Estimated by a model fitted to DFT

[ML-predicted HSE06] HfO2 (space group Pca21), Lu on Hf's site next to a vacancy of O: binding energy Eb (isolated defects minus complex) for (Lu(Hf)–v(O)) (q = 0) formed from Lu(Hf) (q = -1) + v(O) (q = +1) = 0.51 eV
[ML-HSE06] wurtzite gallium nitride (space group P6_3mc), N(Ga)–Co(i) center (remark: shallow levels aren't counted): (+2/+1) thermodynamic transition level above the valence band edge = 1.1 eV
[ML-HSE06] 4H-SiC (space group P63mc), H on Si's site next to interstitial Ni (remark: shallow levels aren't counted): (-1/-2) thermodynamic transition level above the valence band edge = 2.29 eV